Learned estimates of DFT results for possibly hypothetical materials (not simulated directly)

We ran ML-r²SCAN with HSE06 band edges on a substitutional nitrogen impurity at the oxygen site (N_{O}) in barium hafnium oxide (BaHf2O5) [C2/m, #12] (optimal growth conditions for forming the defect) (remark: further charges may be stable) and found that its formation energy ΔE_f with the Fermi level at the center of the bandgap is 1.12 eV. When antisite lithium on the niobium sublattice (Li_{Nb}) in lithium niobium sulfide (LiNbS3) [R3c, #161] (optimal growth conditions for forming the defect) is calculated with ML-r²SCAN with HSE06 band edges (remark: further charges may be stable), the formation energy ΔE_f with the Fermi level at the center of the bandgap is 2.24 eV. When a hydrogen interstitial (H_{i}) in bismuth dysprosium oxide (BiDyO3) [Pna2_1, #33] (optimal growth conditions for forming the defect) is calculated with ML-r²SCAN with HSE06 band edges (remark: further charges may be stable), the formation energy ΔE_f with the Fermi level at the center of the bandgap is 0.81 eV. When a substitutional silicon impurity at the aluminum site (Si_{Al}) in gallium aluminum phosphide (GaAl2P3) [Cc, #9] (optimal growth conditions for forming the defect) is calculated with ML-r²SCAN with HSE06 band edges (remark: further charges may be stable), the formation energy ΔE_f with the Fermi level at the center of the bandgap is -0.04 eV. When an oxygen vacancy (V_{O}) in K18Li6HoEr3Bi12O36 [P-1, #2] (optimal growth conditions for forming the defect) is calculated with ML-r²SCAN with HSE06 band edges (remark: further charges may be stable), the formation energy ΔE_f with the Fermi level at the center of the bandgap is 1.14 eV. When P on Se's site in Y3InSe6 [R3] (in the growth that favours it most) is calculated with ML-r²SCAN+rVV10 with HSE06 band edges (remark: further charges may be stable), the formation energy ΔE_f with the Fermi level at the center of the bandgap is 1.61 eV. We ran ML-r²SCAN+rVV10 with HSE06 band edges on a substitutional oxygen impurity at the bismuth site (O_{Bi}) in bismuth selenide (Bi2Se3) [Pnma, #62] (optimal growth conditions for forming the defect) (remark: further charges may be stable) and found that its formation energy ΔE_f with the Fermi level at the center of the bandgap is 1.47 eV. When Al on Sn's site in TiSnO4 [I41md] (in the growth that favours it most) is calculated with ML-r²SCAN with HSE06 band edges (remark: further charges may be stable), the formation energy ΔE_f with the Fermi level at the center of the bandgap is 0.46 eV.